Estimated by a model fitted to DFT

Formula, Symmetry, Case, Method, Remark, Result
alpha-alumina, -, (Zr_Al–Feᵢ) defect complex, ML-DFT-HSE06, shallow levels aren't counted, (3+/2+) CTL above the VBM 2.61 eV
cubic boron nitride, "F4̄3m, No. 216", (Cd_B–Fᵢ) defect complex, surrogate DFT-HSE06, -, "binding energy Eb ((Cd_B-Fᵢ)′ from Cd_B′ + Fᵢ×, positive means attraction) 1.02 eV"
gallium nitride, -, (C_Ga–La_Ga) defect complex, ML-estimated DFT-HSE06, -, "binding energy Eb (Fermi level at the conduction band minimum, positive means attraction) 1.04 eV"
monoclinic hafnium oxide, "P2₁/c, No. 14", (F_O–Liᵢ) defect complex, surrogate DFT-HSE06, shallow levels aren't counted, (0/2−) CTL above the VBM 5.61 eV
indium phosphide, -, "Reᵢ migration, q=+1", ML-estimated DFT-r2SCAN, -, migration barrier 1.3 eV
gallium arsenide, -, (Si_As–Fᵢ) defect complex, estimated DFT-HSE06, shallow levels aren't counted, (0/2−) CTL above the VBM 0.81 eV
cubic yttrium oxide, -, (Ba_Y–Cᵢ) defect complex, ML-DFT-HSE06, -, "binding energy Eb ((Ba_Y-Cᵢ)× from Ba_Y′ + Cᵢ•, positive means attraction) 0.63 eV"
cubic calcium fluoride, "Fm3̄m, No. 225", (N_F–Liᵢ) defect complex, ML-predicted DFT-HSE06, -, "binding energy Eb (Fermi level at the conduction band minimum, positive means attraction) 1.01 eV"
WC-type tantalum nitride, "P6̄m2, No. 187", migration of the Te_N–Va_N pair, surrogate DFT-r2SCAN, -, migration barrier 5.61 eV
β-silicon nitride, -, (C_N–Cᵢ) defect complex, ML-DFT-HSE06, shallow levels aren't counted, (2+/+) CTL above the VBM 0.09 eV
monoclinic ordered Hf₀.₅Zr₀.₅O₂, "Pc, No. 7", "(Mg_Zr–Feᵢ) defect complex, ordered alloy structure", estimated DFT-HSE06, shallow levels aren't counted, (0/−) CTL above the VBM 3.06 eV
m-zirconia, -, (Ca_Zr–Se_O) defect complex, surrogate DFT-HSE06, -, "binding energy Eb (neutral defects, positive means attraction) 2.34 eV"
rhombohedral lanthanum aluminate, -, (Ti_La–Cuᵢ) defect complex, ML-estimated DFT-HSE06, -, "binding energy Eb (neutral defects, positive means attraction) 1.97 eV"
alpha-quartz silica, -, (As_O–Hf_Si) defect complex, ML-predicted DFT-HSE06, -, "binding energy Eb ((As_O-Hf_Si)••• from As_O••• + Hf_Si×, positive means attraction) 2.43 eV"
4H-silicon carbide, -, (Sn_Si–Coᵢ) defect complex, estimated DFT-HSE06, -, "binding energy Eb ((Sn_Si-Coᵢ)′ from Sn_Si× + Coᵢ′, positive means attraction) 0.2 eV"
zircon-type hafnium silicate, -, (Ba_Hf–Cl_O) defect complex, surrogate DFT-HSE06, -, "binding energy Eb (Fermi level in the middle of the gap, positive means attraction) 1.28 eV"
diamond-cubic Ge, Fd-3m, Be on Ge's site next to C on Ge's site, ML-DFT-HSE06, -, "binding energy Eb ((Be_Ge-C_Ge)′′ from Be_Ge′′ + C_Ge×, positive means attraction) 0.05 eV"
aluminum arsenide, -, (C_As–Mg_Al) defect complex, ML-predicted DFT-HSE06, shallow levels aren't counted, (−/2−) CTL above the VBM 0.2 eV
ceria (CeO₂), -, (Sc_Ce–Feᵢ) defect complex, ML-estimated DFT-HSE06, shallow levels aren't counted, (0/−) CTL above the VBM 3.2 eV
zircon-type ZrSiO₄, "I4₁/amd, No. 141", "Hfᵢ migration, q=+2", ML-predicted DFT-r2SCAN, -, migration barrier 0.51 eV
bulk 2H-tungsten diselenide, "P6₃/mmc, No. 194", "Feᵢ migration, q=+2", ML-estimated DFT-HSE06, -, migration barrier 0.99 eV
bixbyite indium oxide, -, (W_In–Clᵢ) defect complex, ML-predicted DFT-HSE06, shallow levels aren't counted, (4+/3+) CTL below the CBM 0.48 eV
anatase titanium dioxide, -, (Nb_Ti–Zr_Ti) defect complex, ML-estimated DFT-HSE06, -, "binding energy Eb (Fermi level at the conduction band minimum, positive means attraction) -0.04 eV"
α-quartz germanium dioxide, "P3₁21, No. 152", "Pᵢ migration, q=+1", ML-predicted DFT-HSE06, -, migration barrier 1.37 eV